Calculated results with some random noise added

crystal & space group & case & method & result \\
\hline
rutile SnO$_2$ & #136 & Al$_\text{Sn}$ center & approximate HSE06 & trap level E$_t$ − E$_v$ (0/+) 0.66 eV \\
cubic Y2O3 & Ia-3 & Si on Y's site next to a vacancy of O & approximate HSE06 & trap level E$_t$ − E$_v$ (+/2+) 4.04 eV \\
monoclinic ZrO2 & P21/c & Ga on Zr's site next to N on O's site & approximate HSE06 & trap level E$_t$ − E$_v$ (2+/3+) 1.69 eV \\
diamond-cubic Ge & Fd-3m & Ga on Ge's site next to S on Ge's site & approximate HSE06 & acceptor ionization energy (−/0) 0.86 eV \\